Compound; Space group; Case; Theory; Wigner coherence term as a percentage of total κL
Li2CoSe2; Ibam, #72; T = 300 K; ML-r2SCAN meta-GGA; 4.5
Hf2MgZnO6; Pc, #7; T = 300 K; ML-r2SCAN meta-GGA; 14.8
BaSr3Ge4Au6Se15; P-31m, #162; T = 300 K; ML-r2SCAN+rVV10; 32.5
Sr2Sc2(B2O5)(BO3)2; Cmmm, #65; T = 300 K; ML-r2SCAN meta-GGA; 20.8
Si7Sb3; P63mc, #186; T = 300 K; ML-r2SCAN meta-GGA; 0.6
CaV2O6·4H2O; P-1; at 300 K; ML-r2SCAN meta-GGA; 28.4
Co2Te3O8; C2/c; at 300 K; ML-r2SCAN+U; 14.9
MnRuO4; I41md, #109; T = 300 K; ML-r2SCAN+U; 1.0
In3ScSb4; I-42m, #121; T = 300 K; ML-r2SCAN+rVV10; 1.6
CaMg3Ir4Pt4O16; C2/c, #15; T = 300 K; ML-r2SCAN+U; 2.7
La2WO6; P212121; at 300 K; ML-r2SCAN meta-GGA; 25.2
Gd2Mg2O5; P-1; at 300 K; ML-r2SCAN meta-GGA; 20.0
GeIrF6; R-3; at 300 K; ML-r2SCAN meta-GGA; 5.8
Ba2Y2O5; C2/m; at 300 K; ML-r2SCAN meta-GGA; 7.0
lutetium oxybromide; P4/nmm, #129; T = 300 K; ML-r2SCAN+rVV10; 2.1
K8GePt3S8O4; Cmc21, #36; T = 300 K; ML-r2SCAN meta-GGA; 31.4
LaGa3(BO3)4; P-1, #2; T = 300 K; ML-r2SCAN meta-GGA; 9.4
KZn2(BO3)Cl2; R32; at 300 K; ML-r2SCAN meta-GGA; 20.1
Ra2YF7; P21/c, #14; T = 300 K; ML-r2SCAN meta-GGA; 32.4
Ca2MoWSe6; P21/c, #14; T = 300 K; ML-r2SCAN+U; 10.5
CdNi2O3; Immm, #71; T = 300 K; ML-r2SCAN+U; 3.1
glaserite-type Cs3NaMo2O8; -; T = 300 K; ML-r2SCAN meta-GGA; 38.4
Bi3Al5O12; Ia-3d, #230; T = 300 K; ML-r2SCAN meta-GGA; 43.0
Y2Bi6Te3Se9; P42/nnm, #134; T = 300 K; ML-r2SCAN meta-GGA; 14.2
Ca4Nb2CrIrO12; Cmc21; at 300 K; ML-r2SCAN+U; 19.0
BiScTa2O8; P-1, #2; T = 300 K; ML-r2SCAN meta-GGA; 28.8
CdHf2O5; C2, #5; T = 300 K; ML-r2SCAN meta-GGA; 13.4
CsLaS2; R-3m, #166; T = 300 K; ML-r2SCAN+rVV10; 2.1
BiTiNbO6; P1, #1; T = 300 K; ML-r2SCAN meta-GGA; 24.6
CuMgP4O12; C2/c, #15; T = 300 K; ML-r2SCAN meta-GGA; 22.6
AsAuS2; P3m1, #156; T = 300 K; ML-r2SCAN meta-GGA; 2.5
RaSr7Te8; Aea2, #41; T = 300 K; ML-r2SCAN+rVV10; 4.9